ML-r2SCAN+rVV10 gives melt-quenched amorphous Al$_{2}$O$_{3}$-Y$_{2}$O$_{3}$-SiO$_{2}$ (molar ratio 47.2:38:14.8) (remark: a learned potential made the glass) a Young's modulus (Y) of 119 GPa.
ML-r2SCAN+rVV10 predicts that amorphous Se26Si74 (remark: a learned potential made the glass) has a Young's modulus (Y) of 62 GPa.
ML-r2SCAN+rVV10 gives amorphous La63Hf17Al11Si9 oxynitride with 39% N (remark: a learned potential made the glass) a Young's modulus (Y) of 90 GPa.
ML-r2SCAN+rVV10 predicts that amorphous Zn68Ge25Ba7 oxide (remark: a learned potential made the glass) has a Young's modulus (Y) of 76 GPa.
ML-r2SCAN+rVV10 predicts that melt-quenched amorphous Si$_{50}$Se$_{43}$Fe$_{7}$ (remark: a learned potential made the glass) has a Young's modulus (Y) of 40 GPa.
ML-r2SCAN+rVV10 predicts that melt-quenched amorphous Te$_{60}$Ti$_{23}$S$_{17}$ (remark: a learned potential made the glass) has a Young's modulus (Y) of 26 GPa.
ML-r2SCAN+rVV10 predicts that melt-quenched amorphous SiO$_{2}$-Al$_{2}$O$_{3}$-CaO (molar ratio 81.1:11.1:7.8) (remark: a learned potential made the glass) has a Young's modulus (Y) of 72 GPa.
ML-r2SCAN+rVV10 gives melt-quenched amorphous SiO$_{2}$-Al$_{2}$O$_{3}$-GeO$_{2}$ (molar ratio 75.3:12.4:12.4) (remark: a learned potential made the glass) a Young's modulus (Y) of 69 GPa.
ML-r2SCAN+rVV10 predicts that amorphous Ir52Ga27Ti16Zr5 oxide (remark: a learned potential made the glass) has a Young's modulus (Y) of 94 GPa.
ML-r2SCAN+rVV10 gives melt-quenched amorphous Y$_{2}$O$_{3}$-Al$_{2}$O$_{3}$ (37 mol% Al$_{2}$O$_{3}$, balance Y$_{2}$O$_{3}$) (remark: a learned potential made the glass) a Young's modulus (Y) of 118 GPa.
ML-r2SCAN+rVV10 gives melt-quenched amorphous Al$_{0.66}$Sr$_{0.2}$B$_{0.14}$O$_{1.3}$N$_{0.07}$ (remark: a learned potential made the glass) a Young's modulus (Y) of 94 GPa.
ML-r2SCAN meta-GGA predicts that a-Co$_{55}$Fe$_{35}$P$_{10}$ (remark: a learned potential made the glass; the modulus is about 15% above a fully relaxed glass's) has a Young's modulus (Y) of 156 GPa.
ML-r2SCAN+rVV10 predicts that melt-quenched amorphous Ta$_{0.76}$Mg$_{0.24}$O$_{0.62}$N$_{1.01}$ (remark: a learned potential made the glass) has a Young's modulus (Y) of 144 GPa.
ML-r2SCAN+rVV10 predicts that melt-quenched amorphous Sb$_{10}$Se$_{90}$ (remark: a learned potential made the glass) has a Young's modulus (Y) of 13 GPa.
ML-r2SCAN+rVV10 gives melt-quenched amorphous Ta$_{2}$O$_{5}$-Ga$_{2}$O$_{3}$ (molar ratio 89:11) (remark: a learned potential made the glass) a Young's modulus (Y) of 90 GPa.
ML-r2SCAN+rVV10 gives melt-quenched amorphous As$_{51}$S$_{40}$Ge$_{9}$ (remark: a learned potential made the glass) a Young's modulus (Y) of 19 GPa.
ML-r2SCAN meta-GGA predicts that a-Fe$_{72}$B$_{16}$Zr$_{12}$ (remark: a learned potential made the glass; the modulus is about 15% above a fully relaxed glass's) has a Young's modulus (Y) of 144 GPa.
ML-r2SCAN+rVV10 predicts that melt-quenched amorphous Si$_{0.61}$Nb$_{0.22}$Mg$_{0.17}$O$_{0.85}$N$_{0.73}$ (remark: a learned potential made the glass) has a Young's modulus (Y) of 137 GPa.
ML-r2SCAN+rVV10 gives melt-quenched amorphous Te$_{48}$Se$_{30}$Al$_{11}$Ge$_{11}$ (remark: a learned potential made the glass) a Young's modulus (Y) of 20 GPa.
ML-r2SCAN meta-GGA gives a-Co$_{78}$B$_{16}$W$_{6}$ (remark: a learned potential made the glass; the modulus is about 15% above a fully relaxed glass's) a Young's modulus (Y) of 179 GPa.
ML-r2SCAN+rVV10 gives melt-quenched amorphous Te$_{74}$As$_{14}$Ge$_{12}$ (remark: a learned potential made the glass) a Young's modulus (Y) of 19 GPa.
ML-r2SCAN+rVV10 gives melt-quenched amorphous Si$_{0.62}$Sr$_{0.38}$O$_{0.47}$N$_{0.77}$ (remark: a learned potential made the glass) a Young's modulus (Y) of 104 GPa.
ML-r2SCAN+rVV10 predicts that amorphous Sb68Al32 oxide (remark: a learned potential made the glass) has a Young's modulus (Y) of 100 GPa.
ML-r2SCAN+rVV10 predicts that melt-quenched amorphous TiO$_{2}$-Ta$_{2}$O$_{5}$-Nb$_{2}$O$_{5}$ (molar ratio 62.1:20:17.9) (remark: a learned potential made the glass) has a Young's modulus (Y) of 95 GPa.